Compound & Functional & Remark & Static k value \\
\hline
non-crystalline Hf$_{0.37}$Zr$_{0.34}$Nb$_{0.18}$Sr$_{0.11}$O$_{1.98}$ & ML-DFT (r2SCAN) & a learned potential made the glass & 20.3 \\
non-crystalline In$_{0.64}$Si$_{0.27}$Sr$_{0.09}$O$_{1.59}$ & ML-DFT (r2SCAN) & a learned potential made the glass & 12.4 \\
non-crystalline Zr$_{0.29}$Hf$_{0.29}$W$_{0.22}$Nb$_{0.2}$O$_{2.32}$ & ML-DFT (r2SCAN) & a learned potential made the glass & 17.1 \\
non-crystalline Sb$_{0.51}$Se$_{0.29}$Te$_{0.2}$ & ML-DFT (r2SCAN) & a learned potential made the glass & 40.1 \\
amorphous Si54La28B10Ge8 oxide & ML-DFT (r2SCAN) & a learned potential made the glass & 9.1 \\
non-crystalline Al$_{0.82}$Si$_{0.07}$Li$_{0.06}$Zr$_{0.05}$O$_{1.5}$ & ML-DFT (r2SCAN) & a learned potential made the glass & 8.7 \\
non-crystalline La$_{0.56}$Y$_{0.44}$O$_{x}$ & ML-DFT (r2SCAN) & a learned potential made the glass & 22.7 \\
non-crystalline B-Si (47 at.% Si, balance B, mass density 2.482 g cm⁻³) & ML-DFT (r2SCAN) & a learned potential made the glass & 21.2 \\
37.9Ta2O5·27.6GeO2·19.3ZrO2·15.2HfO2 glass & ML-DFT (r2SCAN) & a learned potential made the glass & 15.8 \\
non-crystalline Ta$_{0.6}$Al$_{0.26}$Hf$_{0.14}$O$_{2.17}$ & ML-DFT (r2SCAN) & a learned potential made the glass & 15.0 \\
amorphous Ge59Ga41 oxynitride with 13% N & ML-DFT (r2SCAN) & a learned potential made the glass & 9.5 \\
non-crystalline aluminum magnesium oxynitride (Al$_{0.75}$Mg$_{0.25}$O$_{0.966}$N$_{0.273}$) & ML-DFT (r2SCAN) & a learned potential made the glass & 9.1 \\
non-crystalline Hf$_{0.62}$Sn$_{0.31}$Zr$_{0.07}$O$_{x}$ & ML-DFT (r2SCAN) & a learned potential made the glass & 17.6 \\
amorphous Nb55Zr36Ta9 oxide & ML-DFT (r2SCAN) & a learned potential made the glass & 22.6 \\
non-crystalline Se$_{0.34}$P$_{0.27}$Te$_{0.26}$Ge$_{0.13}$ & ML-DFT (r2SCAN) & a learned potential made the glass & 14.4 \\
non-crystalline Y$_{0.47}$Hf$_{0.41}$Si$_{0.12}$O$_{1.77}$ & ML-DFT (r2SCAN) & a learned potential made the glass & 17.1 \\